Estimates for ideal, clean interfaces

compound  functional  remark  result
Mg(0001)/HfSiO4(101) interface  surrogate r2SCAN+rVV10  this method failed a lab check: a work of adhesion's change between two substrates  separation work 1.31 J/m^2
kesterite-type Cu2ZnGeTe4(001)/cubic Ge(100)  surrogate r2SCAN+rVV10  -  ideal work of separation (W_sep) 1.1 J/m^2
P63/mmc Co(10-11) on Fm-3m BaF2(110)  surrogate r2SCAN+rVV10  this method failed a lab check: work of separation  ideal work of separation (W_sep) 0.64 J/m^2
cubic CuBr(110)/tetragonal SrAu2O4(110)  surrogate r2SCAN+rVV10  -  ideal work of separation (W_sep) 0.92 J/m^2
monoclinic Pt3Si(11-1)/B1 LiF(100)  surrogate r2SCAN+rVV10  this method failed a lab check: work of separation  ideal work of separation (W_sep) 0.39 J/m^2
Fddd TiSi2(010) on P63/mmc Pm(0001)  surrogate r2SCAN+rVV10  -  ideal work of separation (W_sep) 2.67 J/m^2
Pb(001)/NaTaO3(010) interface  surrogate r2SCAN+rVV10  this method failed a lab check: a work of adhesion's change between two substrates  separation work 0.37 J/m^2
Au(111)/IrO2(100) interface  surrogate r2SCAN+rVV10  this method has passed no lab check, and failed one on pairs that react  separation work 1.6 J/m^2
monoclinic NbAs2(001)/cubic CuBr(110)  surrogate r2SCAN+rVV10  this method failed a lab check: work of separation  ideal work of separation (W_sep) 1.39 J/m^2
cubic CoSi(110)/tetragonal Ta3B2(100)  surrogate r2SCAN+rVV10  -  ideal work of separation (W_sep) 5.22 J/m^2
face-centered cubic Al(111)/cubic Mo3Ge(100)  surrogate r2SCAN+rVV10  -  ideal work of separation (W_sep) 3.87 J/m^2
A15 W(100)/hexagonal Re(10-11)  surrogate r2SCAN+rVV10  -  ideal work of separation (W_sep) 6.44 J/m^2
P42/mnm Bi2MgO6(100) on P4/nmm BaHCl(001)  surrogate r2SCAN+rVV10  -  ideal work of separation (W_sep) 0.56 J/m^2
Pb(111)/polar orthorhombic hafnia-type ZrO2(210) interface  surrogate r2SCAN+rVV10  this method failed a lab check: a work of adhesion's change between two substrates  separation work 0.6 J/m^2
hexagonal SrPd5(11-21)/rhombohedral LiPb(11-20)  surrogate r2SCAN+rVV10  -  ideal work of separation (W_sep) 2.09 J/m^2
P-3m1 MgBe2N2(0001) on P63/mmc MoSe2(0001)  surrogate r2SCAN+rVV10  -  ideal work of separation (W_sep) 0.36 J/m^2